Machine-learning estimates, not calculations

| Compound | Functional | Remark | Result |
|---|---|---|---|
| hexagonal NbSi2(0001)/cubic Co2MnSi(211) | ML-estimated r²SCAN+rVV10 | - | ideal work of separation (W_sep) 4.43 J/m2 |
| hexagonal Ta4AlC3(0001)/tetragonal LaSF(001) | ML-estimated r²SCAN+rVV10 | this method failed a lab check: work of separation | ideal work of separation (W_sep) 1.98 J/m2 |
| rhombohedral CaPdF6(11-20)/tetragonal PtS(110) | ML-estimated r²SCAN+rVV10 | - | ideal work of separation (W_sep) 0.8 J/m2 |
| Au(111) on Hf-ended SrHfO3(010) (orthorhombic perovskite structure) | ML-estimated r²SCAN+rVV10 | this method failed a lab check: a work of adhesion's change between two substrates | separation work 1 J/m2 |
| cubic LaMg3(100)/tetragonal MoSi2(110) | ML-estimated r²SCAN+rVV10 | - | ideal work of separation (W_sep) 2.33 J/m2 |
| TiAl(101)/MoN-terminated MoN(11−20) | ML-estimated r²SCAN+rVV10 | this method has passed no lab check, and failed one on pairs that react | separation work 4.23 J/m2 |
| tetragonal LiOH(001)/orthorhombic SrCO3(101) | ML-estimated r²SCAN+rVV10 | - | ideal work of separation (W_sep) 0.43 J/m2 |
| orthorhombic SrHfO3(001)/monoclinic ScNbO4(010) | ML-estimated r²SCAN+rVV10 | - | ideal work of separation (W_sep) 1.33 J/m2 |